Crystal, Symmetry, Case, Method, Remark, Result
CaF₂(111)/ZnAl₂Se₄(100), -, -, ML-r2SCAN+rVV10 with HSE06 band edges, -, band offset VBM(film) − VBM(substrate) -2.4 eV
HfPa₉Ta₃V₂O₃₆, "Pc, no. 7", -, ML-r2SCAN+U, -, predicted band gap Eg 1.3 eV
MnC4H2N8·6H2O, P-1, "Mn migration by the interstitial mechanism, charge: 3, path: the easiest", ML-HSE06 on a learned potential's paths, -, migration barrier 1.3 eV
Ni₃Ga₂Ge₃, "P-1, no. 2", -, ML-DFT-r2SCAN, -, shear modulus G 52 GPa
Tm₂ZrSc₂C₄, "P-3m1, no. 164", -, "ML-r2SCAN, quasi-harmonic to first order", -, direction-averaged linear expansion coefficient αL(300 K) computed with the r2SCAN functional 7 ppm/K
melt-quenched amorphous Hf-Ti-La-Zr-O (cation ratio Hf:Ti:La:Zr = 56:26:12:6), -, -, ML-r2SCAN+rVV10, a learned potential made the glass, ρ 7.5 g/cm3
ZnSnGeO₄, "I4/mcm, no. 140", -, ML-r2SCANh, -, predicted band gap Eg 2.7 eV
Ge₂AsTe₂, "R3m, no. 160", -, ML-r2SCAN+rVV10, -, bulk modulus B0 40 GPa
BaF₂(111)/HfSiO₄(100), -, -, ML-r2SCAN+rVV10 with HSE06 band edges, -, band offset VBM(film) − VBM(substrate) -1.4 eV
CrGeO₄, "I4₁/a, no. 88", (001) face, an ML model of the study of adsorption in HSE06 (starting from r2SCAN's structures), -, CO adsorption energy (HSE06) -0.4 eV
Cs₃Ba₂UTe₆, "C2/m, no. 12", -, ML-r2SCAN+rVV10, -, predicted band gap Eg 0.9 eV
"melt-quenched amorphous silicon-arsenic-tellurium-selenium (18 at.% Si, 8 at.% As, 21 at.% Te and 53 at.% Se)", -, -, ML-DFT-HSE06, a learned potential made the glass, predicted Eg excluding tail states 2.1 eV
WFeAs, "Aem2, no. 39", -, ML-DFT-r2SCAN, -, predicted band gap Eg 0.0 eV
Zn₃Sb₂P₄, "Pna2₁, no. 33", "(100) face, from the bulk band edges", ML-r2SCAN+rVV10, -, E_vac − E_VBM 5.0 eV
Li3P11, Cm, P vacancy, ML-DFT-HSE06, further charges may be stable, (0/1+) charge transition level above the VBM 0.7 eV
Cu₂SiSe₃, "Cmc2₁, no. 36", "Si_Se–Se_Si double antisite, charge: 0", ML-DFT-r2SCAN, -, site-exchange energy for two neighboring atoms 2.2 eV
Ba₂RhTiO₆, "Fm-3m, no. 225", -, ML-DFT-r2SCAN, -, shear modulus G 102 GPa
Ca₂CdTe₂S, "P-1, no. 2", -, ML-r2SCAN+rVV10, -, conduction-band effective mass 0.5 m_0
monolayer ZrNCl on Ti(0001), -, -, ML-r2SCAN+rVV10 with HSE06 band edges, this method failed a lab check, Schottky barrier to the conduction band -0.2 eV
Zn3Te2F2, I213, -, ML-DFT-r2SCAN, -, formation enthalpy -1.2 eV per atom
In0.3125Ga0.6875As/Al0.4375Ga0.5625As0.4375P0.5625 on InP(001), -, -, ML-HSE06+SOC, this method failed a lab check, band offset CBM(second layer) − CBM(first layer) 0.5 eV
YCoAl, Pnma, -, ML-DFT-r2SCAN, -, bulk modulus B0 84 GPa
RaLa₂GaGeN₅, "P-4m2, no. 115", -, an ML model of an optimally tuned hybrid with spin-orbit coupling, -, predicted band gap Eg 2.0 eV
Ba₂LiScCu₄Te₆, "P2₁, no. 4", -, ML-r2SCAN and r2SCAN+rVV10, -, total (electronic + ionic) dielectric constant 14
amorphous Ge19Si12Ga5Se64, -, -, an ML model of a learned potential, -, ρ 3.8 g/cm3
EuCl₂, "Pbca, no. 61", temperature: 300 K, ML-DFT-r2SCAN, -, isotope-pure lattice thermal conductivity (LTC) 1.0 W m-1 K-1
Bi₁₂GeO₂₀(110)/orthorhombic BaTiO₃(010), -, -, ML-r2SCAN+rVV10 with HSE06 band edges, -, band offset VBM(film) − VBM(substrate) 0.5 eV
Na₆AlAs₃, "P6₃/m, no. 176", -, ML-DFT-r2SCAN, -, hole effective mass mh* 1.9 m_0
Zr₂RuSb₂, "Pn-3m, no. 224", -, ML-DFT-r2SCAN, -, bulk modulus B0 123 GPa
Ta2Co2RuSb, P-4m2, -, ML-r2SCAN+rVV10, -, bulk modulus B0 222 GPa
Lu₃Bi/amorphous HfO₂ interface, -, -, ML-DFT-r2SCAN, a learned potential made the glass, work of separation W_sep without relaxation 3.2 J/m2
Sr₃GeN₃, "R-3, no. 148", "(0001) face, from the bulk band edges", ML-DFT-r2SCAN, -, E_vac − E_VBM 2.3 eV